Estimates from a network trained on simulations for known or invented materials

| formula | space group | case | functional | remark | result |
|---|---|---|---|---|---|
| RhAs2 | Pnnm | - | ML-r2SCAN meta-GGA | - | rigidity modulus 85 GPa |
| VP/Si(111) | - | - | ML-r2SCAN meta-GGA | - | interface energy E$_{int}$ 1.53 J m-2 |
| TiAl(101) on ScPO$_{4}$(100) (zircon type) | - | - | ML-r2SCAN+rVV10 | this method failed a lab check | ideal work of separation 0.92 J m-2 |
| GaCu$_{2}$LaSr$_{2}$O$_{7}$ | Ima2 | - | ML-r2SCAN meta-GGA | without LO-TO splitting | maximum zone-center phonon frequency (no LO-TO splitting) 684 cm^-1 |
| B$_{26}$H$_{16}$Sb$_{8}$O$_{2}$ | P-1 | - | ML-r2SCAN+rVV10 | - | electron effective mass 1.26 m₀ |
| In$_{2}$Ni$_{4}$NbSr | Pmm2 | - | ML-r2SCAN meta-GGA | - | bulk modulus B 81 GPa |
| TiSe2 | P-3m1 | (10-1-1) surface | ML-r2SCAN meta-GGA | - | work function Φ 5.56 eV |
| non-crystalline Ta$_{0.43}$Ti$_{0.42}$Al$_{0.1}$Ba$_{0.05}$O$_{2.115}$ | - | - | ML-r2SCAN+rVV10 | a learned potential made the glass | volumetric mass density 5.85 g/cc |